ML-r2SCAN predicts that Ba6RhPd (space group No. 163) has a resistivity ρ at 300 K of 75 μΩ-cm.

ML-PBEsol predicts that Ag10RuI2Cl24 (space group C2/c) has a resistivity ρ at 300 K of 181 μΩ-cm.

ML-PBEsol gives ZrNi4Sb (space group No. 216) a resistivity ρ at 300 K of 83 μΩ-cm.

ML-r2SCAN gives DyLaGa (space group P-62m) a resistivity ρ at 300 K of 178 μΩ-cm.

ML-r2SCAN predicts that La7AlFe32Si17 (space group R3m) has a resistivity ρ at 300 K of 149 μΩ-cm.

ML-r2SCAN gives V8CN3 (space group No. 166) a resistivity ρ at 300 K of 35.4 μΩ-cm.

ML-r2SCAN predicts that Ba4Sr3CaSn3Ge (space group No. 35) has a resistivity ρ at 300 K of 143 μΩ-cm.

ML-r2SCAN predicts that Ag2FeF6 (space group C2/m) has a resistivity ρ at 300 K of 101 μΩ-cm.